Rb₅AsSe₄F₂ [Amm2] was studied in ML-DD-r2SCANH with spin-orbit coupling, where its smallest vertical gap relative to the band gap Eg, both from DD-r2SCANH equals 0.006 eV. a BeSnAsP(110) slab [I2₁2₁2₁] (from the bulk band edges) was studied in ML-DFT-r2SCAN, where its electron affinity equals 4.15 eV. Within ML-r2SCAN+rVV10, C₂H₈Br₂CuN₄ [C2/c] is found to have an energy separation to the next valence band of the same spin of 0.003 eV. Within ML-DFT-r2SCAN, BaSr₂CaAg [P4/mmm] is found to have a stiffness matrix element C11 of 30 GPa. Within ML-DFT-r2SCAN, the (103) surface of La2Se3 [Fddd] is found to have a predicted Eg(surface) of 1.76 eV. Sr₄H₉ [I4/mmm] was studied in ML-DFT-r2SCAN, where its cohesive energy (E_coh) equals 2.62 eV/atom. Within ML-DFT-r2SCAN, Y2Cu7Te4Se3 [P-4] is found to have a volume per atom of 22.0 Å3/atom. Within ML-SCAN, Cu₂MnCr₃S₈ [Pmna] is found to have a mass density of 4.17 g/cc.